Surrogate-model predictions

WSe2 (space group P63/mmc), B migration by the interstitial mechanism, bulk 2H, charge +1 by estimated r2SCAN => energy barrier for diffusion (excluding formation) 1.11 eV
ZrSiO4 (space group I41/amd), Sn migration by the interstitial mechanism, zircon-type, charge 0 by surrogate HSE06 => energy barrier for diffusion (excluding formation) 0.42 eV
BAs (space group F-43m), B-site Lu with an adjacent B vacancy with charge +3, zinc-blende by estimated r2SCAN => hopping barrier for long-range diffusion 3.85 eV
CoSi2 (space group Fm-3m), vacancy-assisted Bi on Co sites (with V_Co), fluorite-type by surrogate r2SCAN => migration barrier 3.07 eV
HfO2, Se(O) diffusing via V(O), q = +2, polar orthorhombic by ML-HSE06 => activation energy for migration 2.03 eV
fluorite CaF2, Pt(i) in charge state +2 by ML-predicted HSE06 => activation energy for migration 2.02 eV
monoclinic ZrO2, +4 state of diffusing Fe interstitials by ML-predicted r2SCAN => diffusion barrier 2.83 eV
hexagonal La2O3, Pd in interstitial configuration with charge +2 by ML-estimated r2SCAN => kinetic barrier to long-range diffusion 1.56 eV
C (space group Fd-3m), S migration by the interstitial mechanism, diamond-cubic, charge +2 by surrogate r2SCAN => migration barrier 2.88 eV
TiO2 (space group I41/amd), interstitial Pt diffusion, anatase, charge 0 by surrogate r2SCAN => migration barrier 1.15 eV
Y3Al5O12 (space group Ia-3d), -1 state of interstitial B, garnet by estimated r2SCAN => migration enthalpy 1.51 eV
ZnTe (space group F-43m), C migration by the interstitial mechanism, zinc-blende, charge +2 by surrogate r2SCAN => rate-limiting migration barrier 0.69 eV
Al2O3, +3 state of interstitial P, corundum by estimated r2SCAN => rate-limiting migration barrier 2.84 eV
Sc2O3 (space group Ia-3), La hopping via vacancies, bixbyite, on Sc's site, paired with a vacancy of Sc, charge -3 by ML-HSE06 => hopping barrier for long-range diffusion 2.93 eV
ZnO (space group P63mc), Mo interstitial carrying total charge 0, wurtzite by ML-predicted HSE06 => migration barrier 1.13 eV
TiN (space group Fm-3m), Hf migration by the vacancy mechanism, rock-salt, on N's site, paired with a vacancy of N by estimated r2SCAN => migration barrier 3.88 eV